Surrogate-model predictions

BST50(110) (I4mm) [perovskite (100)]/strontium tungstate (001) (I4_1/a) interface by ML-predicted r2SCAN+rVV10 → ideal work of separation (W_sep) 1.21 J/m2